ML estimates for real and hypothetical materials (not simulated directly)

[ML-r2SCAN meta-GGA] monoclinic AlVSiIO8 (No. 15): widest phonon gap = 35 cm-1
[ML-r2SCAN meta-GGA] monoclinic Sr2ScAg5S6 (No. 12): widest phonon gap = 10 cm-1
[ML-r2SCAN meta-GGA] orthorhombic SrZnOTe (No. 63): widest phonon gap = 127 cm-1
[ML-r2SCAN meta-GGA] LiGaMo2O8 (C2/c): widest phonon gap = 51 cm-1
[ML-r2SCAN+rVV10] triclinic Tl2Te2Se (No. 1): widest phonon gap = 29 cm-1
[ML-r2SCAN+rVV10] tetragonal thallium gallium diselenide (No. 140): widest phonon gap = 29 cm-1
[ML-r2SCAN meta-GGA] HoInO3 (Pnma): widest phonon gap = 1 cm-1
[ML-r2SCAN+U] triclinic ZnMn2(P2O7)2 (No. 2): widest phonon gap = 157 cm-1
[ML-r2SCAN meta-GGA] Cu2CoSnTe4 (P-1): widest phonon gap = 13 cm-1
[ML-r2SCAN meta-GGA] monoclinic Pr3Ge2O8Cl (No. 15): widest phonon gap = 171 cm-1
[ML-r2SCAN meta-GGA] rhombohedral LiCa3SbO6 (No. 167): widest phonon gap = 44 cm-1
[ML-r2SCAN meta-GGA] Y8Al3As8Rh (Pbcn): widest phonon gap = 22 cm-1